Rough figures, taken from calculations and perturbed at random.

For a system consisting of W with Mn in solid solution (400 K), the approximate DFT (r2SCAN) free energy of segregation to grain boundaries is about -0.54 eV.
The free energy of segregation to grain boundaries for Co with Zn in solid solution (550 K), according to approximate DFT (r2SCAN), is about -0.15 eV.
The free energy of segregation to grain boundaries obtained with approximate DFT (r2SCAN) for P in Pd at 400 K is -1.47 eV.
Approximate DFT (r2SCAN) free energy of segregation to grain boundaries for Ru with Ti in solid solution (650 K): about -0.44 eV.
